Neural-network predictions:

compound & symmetry & method & remark & result \\
\hline
orthorhombic Co$_{2}$GaN$_{3}$ & Imm2, No. 44 & ML-r²SCAN & - & bulk modulus 179 GPa \\
amorphous Hf37Te32Zr20Ti11 oxide & - & ML-r2SCAN+rVV10 & a learned potential made the glass & density 6.6 g/cm³ \\
Mg3MnTe4 & Pmn21 & ML-GW (G₀W₀@r2SCAN) & - & estimated band gap 3.8 eV \\
orthorhombic La$_{2}$AcPdGe$_{4}$ & Amm2, No. 38 & ML-r²SCAN & - & plasma frequency 2.8 eV \\
amorphous silicon-arsenic-selenium (34 at.% Si, 53 at.% As and 13 at.% Se) & - & ML-r²SCAN & a learned potential made the glass & static dielectric constant 12 \\
amorphous Sn-Mg-Ga-In-O (cation ratio Sn:Mg:Ga:In = 42:33:13:12) & - & ML-r2SCAN+rVV10 & a learned potential made the glass & density 5.6 g/cm³ \\
orthorhombic Rh$_{2}$CaAs(101) & Pmn2$_{1}$, No. 31 & ML-RPBE & - & adsorption energy of O by RPBE -0.3 eV \\
junction between GaAsP (31.25% P) and InAlP (75% In), pseudomorphic on GaAs(110) & - & ML-HSE06 + spin-orbit coupling & this method failed a lab check & electron barrier from the first layer into the second 0.1 eV \\